Estimated by a model fitted to DFT

## orthorhombic antiperovskite Sr3SiO (010) on top of orthorhombic Si2N2O (110)
ML-predicted r2SCAN+rVV10 results
interfacial work of separation: 2.79 J m-2